Predictions of a model fitted to DFT for possibly hypothetical materials (not calculations)

ML-r2SCAN run on Nb4B12OsC3 (Cmcm) finished: estimated band gap = 0.00 eV
ML-HSE06 run on Y2Ni6B (Fm-3m) finished: estimated band gap = 0.00 eV
ML-r²SCAN+rVV10 with HSE06 band edges run on Zr(0001) in contact with polar orthorhombic hafnia-type ZrO2(210) finished: electron barrier = 1.08 eV
ML-r²SCAN+rVV10 run on CaN2Sn (112) surface (I-42d, no. 122) finished: ionization potential = 4.01 eV
ML-r²SCAN+rVV10 run on AlGe2InSe2 (R3m, no. 160) finished: bulk modulus = 35.6 GPa
ML-r²SCAN+rVV10 run on SiTh (100) surface (Fm-3m, no. 225) finished: work function = 3.97 eV
ML-RPBE run on As12Nb14Si8Ta5 (10-1) surface (Cm, no. 8) finished: adsorption energy of O by RPBE = -1.24 eV
ML-r²SCAN+U run on Sr23MgNi24O72 (Cm) (remark: without LO-TO splitting) finished: highest zone-center phonon = 771 cm-1
ML-HSE06 with spin–orbit coupling run on AlSb/Al0.3125Ga0.6875As0.0625Sb0.9375 interface on a (001) GaSb substrate (remark: this method failed a lab check) finished: hole barrier from the first layer into the second = -0.28 eV
an ML model of a learned potential run on melt-quenched amorphous Si0.98Sc0.02O1.99 finished: density = 2.20 g/cm³
ML-r2SCAN run on AgPtW (P2/m, no. 10) finished: bulk modulus = 205 GPa
ML-RPBE run on In4SSe5 (001) surface (I-4m2, no. 119) finished: adsorption energy of CO by RPBE = -0.07 eV
ML-r2SCAN run on Dy2Mg3O6 (I4/mmm, no. 139) finished: electronic permittivity by r2SCAN = 3.66
ML-r²SCAN+rVV10 run on MoPd3Se4 (Cmmm, no. 65) finished: estimated band gap = 0.00 eV
ML-HSE06 with spin–orbit coupling run on In0.5625Ga0.4375As0.5P0.5/In0.8125Ga0.1875As0.1875P0.8125 on InP(001) (remark: this method failed a lab check) finished: hole barrier from the first layer into the second = 0.17 eV
ML-r2SCAN run on crystalline Zr3HfN4 on amorphous HfSiO4 with 2 O/nm² between them (remark: a learned potential made the glass; this method failed a lab check) finished: effective work function = 4.12 eV